AgBaS3Y in P2_1/m | ML-r2SCAN+rVV10 shifted to the HSE06 gap | refractive index at 589 nm: 2.52
Al2MnPaO6 in P1 | ML-r2SCAN+U shifted to the HSE06 gap | refractive index at 589 nm: 2.10
MgAl2Se4 in I-4 | ML-r2SCAN+rVV10 shifted to the HSE06 gap | refractive index at 589 nm: 2.37
AgF6PtRb in P312 | ML-r2SCAN shifted to the HSE06 gap | refractive index at 589 nm: 1.56
C32H28Cl2NaN4 in P-1 | ML-r2SCAN+rVV10 shifted to the HSE06 gap | refractive index at 589 nm: 1.96
NPaSe in C2/m | ML-r2SCAN shifted to the HSE06 gap | refractive index at 589 nm: 3.91
Hf4MgNi3O12 in R32 | ML-r2SCAN+U shifted to the HSE06 gap | refractive index at 589 nm: 2.05
F8MgMo in P-42_1m | ML-r2SCAN+rVV10 shifted to the HSE06 gap | refractive index at 589 nm: 1.68
CsSbClF3 in P-1 | ML-r2SCAN shifted to the HSE06 gap | refractive index at 589 nm: 1.72
Li2MnSnTe4 in Pc | ML-r2SCAN shifted to the HSE06 gap | refractive index at 589 nm: 3.00
NaSbSe2 in C2/m | ML-r2SCAN+rVV10 shifted to the HSE06 gap | refractive index at 589 nm: 3.87
Li2Se4TaTl in P-42m | ML-r2SCAN+rVV10 shifted to the HSE06 gap | refractive index at 589 nm: 2.47
Tl2NaInF6 in Pccm | ML-r2SCAN shifted to the HSE06 gap | refractive index at 589 nm: 1.73
As3BiSe6 in P2_1/m | ML-r2SCAN+rVV10 shifted to the HSE06 gap | refractive index at 589 nm: 5.08
O6Sc2SiSr in Pnma | ML-r2SCAN shifted to the HSE06 gap | refractive index at 589 nm: 1.84
Br15Co2NpRb8 in R-3c | ML-r2SCAN+rVV10 shifted to the HSE06 gap | refractive index at 589 nm: 1.72
C24H18P6O2 in P-1 | ML-r2SCAN+rVV10 shifted to the HSE06 gap | refractive index at 589 nm: 1.96
HgK2O6Se2 in R-3m | ML-r2SCAN shifted to the HSE06 gap | refractive index at 589 nm: 1.86
H20Mn16N2OS in P-1 | ML-r2SCAN+rVV10 shifted to the HSE06 gap | refractive index at 589 nm: 2.75
As7Co7Fe3O32Tl7 in R3m | ML-r2SCAN+U shifted to the HSE06 gap | refractive index at 589 nm: 2.11
C7H9N3O4 in P-1 | ML-r2SCAN shifted to the HSE06 gap | refractive index at 589 nm: 1.80
O7Se2Sn2 in I-4 | ML-r2SCAN shifted to the HSE06 gap | refractive index at 589 nm: 2.01
Li2CaRuO4 in P2/m | ML-r2SCAN shifted to the HSE06 gap | refractive index at 589 nm: 2.39
CaGe3S4 in Pm | ML-r2SCAN+rVV10 shifted to the HSE06 gap | refractive index at 589 nm: 3.93
C12H10MnCl2O6 in C2/c | ML-r2SCAN+rVV10 shifted to the HSE06 gap | refractive index at 589 nm: 1.76
Fr3I9Sb2 in P-3m1 | ML-r2SCAN+rVV10 shifted to the HSE06 gap | refractive index at 589 nm: 2.98
YH3O3 in P21/c | ML-r2SCAN+rVV10 shifted to the HSE06 gap | refractive index at 589 nm: 1.73
Cu8GeO32Ti3 in C2/m | ML-r2SCAN+rVV10 shifted to the HSE06 gap | refractive index at 589 nm: 2.62
CLa2Se5 in Fmm2 | ML-r2SCAN shifted to the HSE06 gap | refractive index at 589 nm: 3.03
NpHCl6 in C2/m | ML-r2SCAN+rVV10 shifted to the HSE06 gap | refractive index at 589 nm: 1.98
ClO3 in Imma | ML-r2SCAN+rVV10 shifted to the HSE06 gap | refractive index at 589 nm: 1.73
ClCs2HS in P4/nmm | ML-r2SCAN+rVV10 shifted to the HSE06 gap | refractive index at 589 nm: 1.73